Machine-learning estimates, not calculations

{"formula": "wurtzite AlN", "sg": "P63mc", "case": "single C atom replacing Al paired with Ca substituting for Al at nearest-neighbour distance", "xc": "ML-HSE06", "binding energy associated with C_Al(-1) + Ca_Al(-1) → C_Al–Ca_Al(-2) [eV]": 0.34}
{"formula": "zinc-blende InP", "sg": "F-43m", "case": "Se_P substitution beside copper substituting for indium", "xc": "surrogate HSE06", "fixed-charge binding energy for Cu_In(-1) + Se_P(+1) → Cu_In–Se_P(0) [eV]": 0.61}
{"formula": "zinc-blende GaSb", "sg": "F-43m", "case": "S on Sb's site next to a vacancy of Sb", "xc": "ML-HSE06", "binding energy (positive if they attract) (between neutral defects) [eV]": 1.13}
{"formula": "monoclinic HfO2", "case": "Ag_Hf-Ba_Hf complex", "xc": "surrogate HSE06", "pair binding energy for a Fermi level at mid-gap [eV]": -0.67}
{"formula": "α-Al2O3", "case": "C_Al-O_Al complex", "xc": "surrogate HSE06", "fixed-charge binding energy for C_Al(+1) + O_Al(+2) → C_Al–O_Al(+3) [eV]": 1.25}
{"formula": "silicon", "case": "Mn interstitial as a nearest neighbour of H at an interstitial site", "xc": "ML-estimated HSE06", "binding energy of the complex formed via H_i(-1) + Mn_i(+1) → H_i–Mn_i(0) [eV]": 1.9}
{"formula": "monoclinic Ga2O3", "case": "Zr on Ga's site next to interstitial Cr", "xc": "surrogate HSE06", "energy gain upon Zr_Ga(+1) + Cr_i(+2) → Zr_Ga–Cr_i(+3) [eV]": -0.79}
{"formula": "low quartz (SiO2)", "case": "Na_i interstitial paired with a Na atom at an interstitial site", "xc": "surrogate HSE06", "binding energy (positive if they attract) (between neutral defects) [eV]": 3.46}